Estimates, from a fitted model

# ML-estimated static dielectric constant; ML-estimated shear modulus [GPa]
barium bromochloride: 8.0 14.7
Ag$_2$Te$_4$Pb$_3$Se$_{12}$: 31.2 12.5
gallium monochloride: 22.5 9.7
CsGaIrO4 (space group Pbcm): 9.5 26.0
HoH$_2$BrO$_2$: 11.1 30.3
TiO1.6Se0.4: 44.2 48.2
NdTiNbO$_6$: 34.7 66
Sr$_6$Nd$_3$Nb$_3$Ge$_2$S$_{22}$: 16.9 27.0
Sr$_{0.63}$Zn$_{0.37}$O: 12.6 52
strontium phosphide: 16.3 21.4
NaCeSe2: 12.3 21.1
Rb$_2$K$_2$SiO$_4$: 8.2 15.3
La2SnCuO6: 20.0 60
CeHfTaO$_6$: 29.4 73
BaZr4Cu3O12: 39.7 88
Ba$_2$ZnSn$_2$O$_7$ (space group P-42$_1$m, tetragonal): 12.7 47.9
Ba$_3$SmTa$_3$O$_{12}$: 31.2 66
Sr$_5$P$_{3.73}$Nb$_{0.27}$O$_{15}$: 9.3 39.9
LiYH$_2$S$_2$O$_9$ (space group P2$_1$/c, monoclinic): 6.9 23.2
Ge(SO$_3$)$_2$ (space group P2$_1$/c, monoclinic): 6.1 18.5
Al$_2$FeS$_4$ (space group Fd-3m, cubic): 12.1 37.5
Pr$_2$Ge$_2$O$_7$: 13.3 53
Ge$_3$P$_4$: 15.2 36.6
Ni$_{1.02}$OS: 9.3 54